Approximate values from a learned model for known or invented materials.

Calculations on a film of V(100) (Im-3m) on SrAgP(10-10) (P63/mmc), fit 2 with ML-r2SCAN+rVV10 (remark: this method failed a lab check) yield a work of separation of 2.09 J m⁻².

With ML-HSE06 + SOC, we obtain for the CdTe/Zn0.1875Cd0.0625Mg0.75Te heterojunction, (110) orientation, at the in-plane lattice constant of CdTe (remark: this method failed a lab check) a VBO (first layer − the second layer) of 0.46 eV.